ML-DD-r2SCANH with spin-orbit coupling gives Al6Ge3Lu4S24Si3 [Cc, no. 9] a predicted VBM–CBM gap of 3.47 eV. ML-DFT-r2SCAN predicts that the (114) surface plane of Ag2Ba5Sr [Immm, no. 71] has a specific surface energy of 0.33 J/m2. ML-DFT-r2SCAN gives Ca2O9PbZr3 [Pnma, no. 62] a high-frequency dielectric constant of 4.77. ML-DFT-r2SCAN gives Au4CdP12 [P21/c, no. 14] (300 K) a lattice thermal conductivity without isotope scattering of 0.62 W/(m K). ML-DFT-r2SCAN gives Sr2GaAu4Ge3 [Cmmm] a shear modulus μ of 27.4 GPa. ML-r2SCAN+rVV10 predicts that AsCd2I3Zn [Pm, no. 6] has a m_e* of 0.187 mₑ. ML-G0W0 with spin-orbit coupling predicts that AgBCuGaS4 [P2221, no. 17] has a predicted VBM–CBM gap of 2.55 eV. ML-r2SCAN+rVV10 predicts that AuBr2I2Rb [P21/c, no. 14] has a hole effective mass of 1.78 mₑ.